Estimates, from a fitted model

Columns: ML-estimated static dielectric constant; ML-estimated Debye temperature Θ_D [K]; ML-estimated volume per atom [Å³/atom]; ML-estimated linear thermal expansion coefficient [10⁻⁶/K]; ML-estimated high-frequency relative permittivity
ReTaNdO6 is 28.0, 390, 12.85, 6.4, 5.2
As2Ba3O9Sr is 14.5, 340, 16.11, 14.6, 3.3
NbTiYbO6 is 27.2, 490, 11.75, 6.8, 4.6
NdBa2O6P is 19.0, 390, 14.83, 10.3, 3.7
Na3B6BrO10 [R3m, #160] is 5.9, 510, 11.80, 19.0, 2.4
Mg2LaSCl5 is 9.2, 260, 24.1, 19.4, 3.4
Zn2Ba2H2Te2O11 is 11.8, 350, 12.94, 13.1, 3.4
Se0.9S0.1 is 10.7, 150, 27.1, 31.2, 8
TaEuGeO6 is 21.1, 420, 12.47, 5.2, 4.0
YbMg1.8Zn0.2Bi2 is 20.3, 190, 29.3, 15.0, 13
HgTl2Br4 is 22.7, 97, 33.1, 33.0, 4.7
LiH9O3F4 is 5.8, 390, 8.26, 30.3, 1.9
MnSiH4NO6 is 6.0, 410, 9.68, 17.5, 2.6
BeGaCO4(OH) is 6.8, 560, 9.36, 11.5, 2.7
NbInS4 is 19.1, 260, 21.8, 11.0, 8
SrSnGe3O9 [P-6c2, #188] is 8.5, 420, 14.29, 3.1, 2.9
Sn3Mg2Li2Sb4 is 30.5, 220, 26.4, 16.9, 16
CuCoGa2Se5 is 10.8, 250, 22.2, 10.1, 7.7
Sr3ZnSb2O9 is 17.1, 390, 12.94, 11.1, 3.7
KTa0.999Ir0.001O3 is 528, 510, 12.70, 7.5, 4.7
Nb2TiMgO8 is 24.9, 550, 11.31, 6.5, 4.8
CaLiAsO4 is 8.6, 470, 12.62, 12.2, 2.9
YTaN2O is 83, 480, 12.23, 8.4, 8
WEuCs3PO7 [P41, #76] is 10.3, 220, 19.20, 18.5, 3.3